Ni<sub>3</sub>CoO<sub>6</sub> [Pc, #7] | ML-r2SCAN, quasi-harmonic to first order | α<sub>V</sub>/3 at 300 K (r2SCAN): 7 ×10⁻⁶ K⁻¹
Sr10Bi4O3 [I4/mmm] | ML-r2SCAN+rVV10, quasi-harmonic to first order | α<sub>V</sub>/3 at 300 K (r2SCAN): 18 ×10⁻⁶ K⁻¹